These calculated values have been blurred a little, so none is exact.

The entry for migration of the O_N–v_N pair in β-Si₃N₄ (q=+2) (remark: At the highest saddle the closed shell isn't the lowest electronic state) records the approximate r²SCAN migration barrier (along [0 0 1]) as about 5.12 eV.
The approximate HSE06 migration barrier (along [0 1 0]) for Hf interstitial migration in orthorhombic YF₃ (q=+4) (remark: The lowest form's or the saddle's largest moves, in the smaller cell and then in HSE06, add up to over 0.8 Å, so HSE06's value is less sure) is about 1.4 eV.
As for Hf interstitial migration in zinc-blende ZnSe (q=+2), the migration barrier (in all three dimensions) with approximate r²SCAN comes out at 0.1 eV.
Entry for Hf interstitial migration in tetragonal SrTiO₃ (q=+4): approximate r²SCAN migration barrier (in all three dimensions) = about 2.73 eV.
In this work, the migration barrier (in all three dimensions) for H interstitial migration in diamond-cubic C (q=+1) at the approximate HSE06 level is 0.08 eV.
As for Mg migration by the interstitial mechanism in CdTe (F-43m, zinc-blende, charge +2), the migration barrier (in all three dimensions) with approximate HSE06 comes out at about 0.5 eV.
Evaluating the migration barrier (in all three dimensions) for Sb interstitial migration in zinc-blende ZnTe (q=-1) (remark: The final single points moved r2SCAN's barrier by +0.14 eV, so it depends on the k-points, or on which electronic state a run finds) with approximate HSE06 gives about 0.9 eV.
Turning to Fe migration by the interstitial mechanism in GeO2 (P3121, α-quartz, charge +3, unpaired electrons: 5), the approximate r²SCAN migration barrier (along [0 0 1]) amounts to 0.45 eV.
The approximate r²SCAN functional places the migration barrier (in all three dimensions) for migration of the Mo_Ti–v_Ti pair in hcp Ti at about 0.56 eV.
We consider migration of the Cu_Ni–v_Ni pair in fluorite-type NiSi₂ (remark: In r2SCAN the search met a form with two or more host atoms on other elements' sites, 2.9 eV under the path's top), for which the approximate r²SCAN migration barrier (in all three dimensions) is about 3.21 eV.
[approximate r²SCAN] The migration barrier (within the (0 0 1) plane) for Sb migration by the interstitial mechanism in LiTaO3 (R3c, rhombohedral, charge +5) is 4.6 eV.
